Estimates, from a fitted model

For each compound: ML-estimated hardness [GPa]; ML-estimated heat of formation [eV/atom]; ML-estimated Young's modulus [GPa]; ML-estimated volume per atom V₀ [Å³]; ML-estimated characteristic Debye temperature [kelvin]
NbTbB4 = 21 -0.8 461 10.56 799
Fe0.77Co0.23Ge2 = 6.0 -0.09 189 14.45 417
Au3Hf (Pm-3m, No. 221) = 2.6 -0.52 146 17.59 217
Mn2B4Mo = 17 -0.45 400 8.68 774
TmB4Mo = 23 -0.71 430 10.33 719
TiNi5 = 4.4 -0.30 239 11.60 445
Ti4TaC5 = 31 -1.0 490 10.57 783
Sb2Se0.1S2.9 = 0.9 -0.28 38.0 24.5 211
FeHO = 4.1 -1.0 101 8.75 457
Hf0.19Ta0.81C0.94 = 19 -0.8 501 11.26 579
As0.75Sb1.25Pt = 8 -0.58 187 20.5 308
Co3NbC = 9 -0.23 244 10.97 391
NbSi2Fe2 (I4/mmm, No. 139) = 12 -0.52 295 12.82 520
PtNiMnFe = 2.8 -0.26 202 13.11 334
SeF2 = 1.5 -1.4 22.4 17.28 178
Ti2Hf = 2.8 -0.03 116 19.28 286
Mn2.66Rh5B1.95O0.05 = 6.0 -0.42 222 12.24 354
Nd0.01Gd2.99Sc1.994Cr0.006Ga3O12 = 12 -3.3 194 12.66 483
Bi2YbSr2Sb2Te7 = 0.9 -0.8 51 33.4 175
NiCo2Hf2Al3Zr = 10 -0.61 195 15.68 369
NiMoC2 = 15 -0.05 349 9.50 627
SrPrNaS3 = 2.2 -2.2 70 25.1 287
MgZnGe2O6 = 9 -2.2 173 10.88 516
Cr3B2 = 15 -0.38 464 9.33 824